Values estimated by a neural network for possibly hypothetical materials (not calculations):

Task: estimate the ML-r2SCAN+rVV10 result for C$_{13}$H$_{11}$NSSe (P-1).
Answer: electron band mass 4.9 m0